compound  method  remark  work of separation [J/m^2]
W5Si3-type W5Si3(101) with a RuAl(110) overlayer  ML-r2SCAN+rVV10  this method failed a lab check  4.35
rock salt-type BaO(001) with an Ag(111) overlayer  ML-r2SCAN+rVV10  this method failed a lab check  0.65
La-terminated X1 oxyorthosilicate-type La2SiO5(010) with a CuAu(101) overlayer  ML-r2SCAN+rVV10  this method failed a lab check  0.84
Bi(0001) on Mo2C(101) (ζ-Fe2N structure)  ML-r2SCAN+rVV10  this method failed a lab check  1.73